# Surrogate-model predictions

Task: estimate the ML-r²SCAN result for Rh3MoGa5La6 (No. 140).
Answer: formation energy -0.67 eV atom⁻¹

Q: What does ML-r²SCAN+rVV10 give for bilayer SnCl4 (remark: this method failed a lab check)?
A: The work of separation is 0.174 J/m².

Q: What does ML-r²SCAN give for Hg6Ni (No. 123)?
A: The predicted energy gap is 0.00 eV.

Task: estimate the ML-r²SCAN result for BeLa3N3 (No. 123).
Answer: modulus of elasticity in shear 63 GPa

Task: estimate the ML-r²SCAN+rVV10 result for P-6m2 NbN(10-10) on C2/c BiVO4(010), fit 3 (remark: this method failed a lab check).
Answer: work of separation 0.95 J/m²

Task: estimate the ML-r²SCAN with HSE06's shift result for amorphous Fe87Zr13 oxide (remark: a learned potential made the glass; this method failed a lab check).
Answer: predicted band gap energy by the Tauc method 3.91 eV

Q: What does ML-GGA-PBEsol give for the AsSb3O7 (01-2) surface (No. 2)?
A: The ionization potential is 5.87 eV.

Q: What does ML-r²SCAN with HSE06 band edges give for a Mn atom occupying a Zn lattice site in Zn2Mg5O7 (No. 12) (optimal growth conditions for forming the defect) (remark: further charges may be stable)?
A: The defect formation energy with EF halfway between the VBM and CBM is -0.10 eV.

Q: What does ML-r²SCAN give for the BeScP (10-10) surface (No. 194)?
A: The surface energy is 1.61 J/m².

Task: estimate the ML-r²SCAN result for Gd2SiO5 (P21/c) (at 300 K).
Answer: isotopically pure κph 2.28 W/m-K

Q: What does ML-r²SCAN give for Al3MgZr12 (No. 123)?
A: The modulus of elasticity in shear is 53 GPa.

Task: estimate the ML-HSE06 with spin–orbit coupling result for the In0.9375Al0.0625As0.875P0.125/In0.1875Ga0.8125As0.1875Sb0.8125 heterojunction, strained to InP (001) (remark: this method failed a lab check).
Answer: Ev(In0.9375Al0.0625As0.875P0.125) - Ev(In0.1875Ga0.8125As0.1875Sb0.8125) -0.74 eV

Task: estimate the ML-r²SCAN result for Ba as a dilute alloying solute in iridium (No. 225).
Answer: solution energy referenced to the solute's elemental chemical potential 5.51 eV

Q: What does ML-r²SCAN give for CdIn2SiP4 (I-42m)?
A: The electron effective mass is 0.154 m₀.

Task: estimate the ML-optB86b-vdW result for ZrSb2F (R3m).
Answer: predicted energy gap 0.00 eV

Q: What does ML-r²SCAN+rVV10 give for PbSnBa8Se5S5 (No. 15)?
A: The formation energy is -2.06 eV atom⁻¹.